These calculated values have been blurred a little, so none is exact.

Property: binding energy (positive if they attract) (Al_Ga(0) + Mn_Ga(+2) → Al_Ga–Mn_Ga(+2)); system: the aluminum–manganese complex (Al_Ga–Mn_Ga) in wurtzite gallium(III) nitride; approximate HSE06 value: about 0.07 eV.
If approximate HSE06 is used for Ge on Ga's site next to Li on Ga's site in wurtzite GaN (P63mc), the resulting binding energy (positive if they attract) (Ge_Ga(+1) + Li_Ga(-1) → Ge_Ga–Li_Ga(0)) is 0.29 eV.
Result for the zinc–lithium complex (Zn_Ga–Li_i) in beta-gallium(III) oxide, approximate r2SCAN level, binding energy (positive if they attract) (Zn_Ga(+1) + Li_i(+1) → Zn_Ga–Li_i(+2)): -0.07 eV.
Next is the magnesium–zinc complex (Mg_Ga–Zn_Ga) in monoclinic gallium(III) oxide, where approximate HSE06 puts the binding energy (positive if they attract) (Mg_Ga(-1) + Zn_Ga(0) → Mg_Ga–Zn_Ga(-1)) at -0.1 eV.
Estimated binding energy (positive if they attract) (Cu_Ga(-2) + Te_As(+1) → Cu_Ga–Te_As(-1)) for the copper–tellurium complex (Cu_Ga–Te_As) in zinc-blende gallium(III) arsenide (approximate r2SCAN): about 1.1 eV.
Going by approximate PBE0, the binding energy (positive if they attract) (C_O(+3) + Zr_Al(+1) → C_O–Zr_Al(+4)) for the carbon–zirconium complex (C_O–Zr_Al) in α-aluminum oxide (No. 167) (remark: C_O–Zr_Al(+4) may not be converged; the host may rearrange around C_O–Zr_Al(+4)) should be about -0.96 eV.
Our approximate HSE06 estimate of the binding energy (positive if they attract) (Fermi level at mid-gap) for the carbon–oxygen complex (C_Si–O_i) in zinc-blende SiGe (ordered alloy structure) (remark: C_Si–O_i(0) can rearrange into a lower defect; C_Si(0) can rearrange into a lower defect) is -0.01 eV.
The binding energy (positive if they attract) (Fermi level at the valence band's top) for the gallium–magnesium complex (Ga_Zn–Mg_Zn) in IGZO (No. 10, ordered alloy structure), according to approximate HSE06, is about -0.54 eV.
Next is Ta on Hf's site next to Zr on Hf's site in HfO2 (Pca21), where approximate HSE06 puts the binding energy (positive if they attract) (Ta_Hf(+1) + Zr_Hf(0) → Ta_Hf–Zr_Hf(+1)) at 0.03 eV.
